Surrogate-model predictions (not calculations)

[ML-r²SCAN+rVV10] monoclinic Zn₆As₄P₆S₉ (P2₁/c), P–S exchange defect, charge: 0: defect formation energy E_form of a closely spaced antisite pair = 1.42 eV
[ML-r²SCAN+rVV10] orthorhombic BeZn₃O₄ (Pmn2₁), Be–Zn exchange defect, charge: 0: defect formation energy E_form of a closely spaced antisite pair = 0.27 eV
[ML-r²SCAN] Mn3Si5 (Pbam), Si and Mn on each other's sites, charge: 0: defect formation energy E_form of a closely spaced antisite pair = 3.01 eV
[ML-r²SCAN] tetragonal Ti₂Au₉Rh (P4/mmm), Au–Rh exchange defect, charge: 0: defect formation energy E_form of a closely spaced antisite pair = -0.12 eV
[ML-r²SCAN+rVV10] orthorhombic MoAlP (Fdd2), Al–P exchange defect, charge: 0: defect formation energy E_form of a closely spaced antisite pair = 1.75 eV
[ML-r²SCAN] cubic Ga₈Sb₇P (F4̄3m), Sb–Ga exchange defect, charge: 0: defect formation energy E_form of a closely spaced antisite pair = 1.90 eV
[ML-r²SCAN] orthorhombic CuHg₂AlS₄ (Pmn2₁), Cu–Hg exchange defect, charge: 0: defect formation energy E_form of a closely spaced antisite pair = 0.19 eV
[ML-r²SCAN] RuGe (Pnma), Ru and Ge on each other's sites, charge: 0: defect formation energy E_form of a closely spaced antisite pair = 2.29 eV
[ML-r²SCAN] rhombohedral Ca₂Pd₆Si (R3̄m), Si–Ca exchange defect, charge: 0: defect formation energy E_form of a closely spaced antisite pair = 2.74 eV
[ML-r²SCAN] orthorhombic Ni₃B (Pnma), B–Ni exchange defect, charge: 0: defect formation energy E_form of a closely spaced antisite pair = 3.00 eV
[ML-r²SCAN] hexagonal Sc₂Fe₂Si₂W₃ (P6₃/mmc), W–Si exchange defect, charge: 0: defect formation energy E_form of a closely spaced antisite pair = 1.78 eV
[ML-r²SCAN] YFe2BeSi (I4mm), Y and Si on each other's sites, charge: 0: defect formation energy E_form of a closely spaced antisite pair = 4.15 eV
[ML-r²SCAN] CeCo4B4-type YRh₄B₄, B–Rh exchange defect, charge: 0: defect formation energy E_form of a closely spaced antisite pair = 2.40 eV
[ML-r²SCAN] orthorhombic PtCrO₄ (Cmmm), Pt–Cr exchange defect, charge: 0: defect formation energy E_form of a closely spaced antisite pair = 0.53 eV
[ML-r²SCAN] Ta5Te4 (I4/m), Ta and Te on each other's sites, charge: 0: defect formation energy E_form of a closely spaced antisite pair = 3.87 eV
[ML-r²SCAN] CuCoTiS4 (Imma), Cu and Co on each other's sites, charge: 0: defect formation energy E_form of a closely spaced antisite pair = 0.62 eV